Actually the ML-estimated volume per atom of Mg3Tl2Cu4W2S12 is 22.8 Å³.

The room-temperature ML-estimated average volume per atom of Br$_3$H$_9$InN$_3$ comes to 14.5 Å^3.